Machine-learning estimates, not calculations

When the bcc W (111)/Sb (0001) interface is calculated with surrogate r²SCAN+rVV10, the work of separation per unit area is 2.86 J/m². We ran surrogate r²SCAN+rVV10 on the SrHg (100)/PtIn2 (111) interface and found that its work of separation per unit area is 1.74 J/m². When Ba(110) on Ta2C(0001) (anti-CdI2 structure) is calculated with surrogate r²SCAN+rVV10 (remark: this method has passed no lab check, and failed one on pairs that react), the interface separation energy is 1.88 J/m². When Cu(111) on Y-ended YB2(0001) (aluminium diboride structure) is calculated with surrogate r²SCAN+rVV10 (remark: this method has passed no lab check, and failed one on pairs that react), the interface separation energy is 2.96 J/m².